Estimates from a network trained on simulations for known or invented materials

With ML-r²SCAN+rVV10, we obtain for amorphous Ge-Se-Si (39 at.% Se and 10 at.% Si, balance Ge) (remark: a learned potential made the glass) a formation energy per atom of -0.07 eV atom⁻¹.
Calculations on indium antimonide (110) [F-43m]/SrZn2As2(0001) [P-3m1] with ML-r²SCAN+rVV10 (remark: this method failed a lab check) yield an interface separation energy of 0.54 J/m².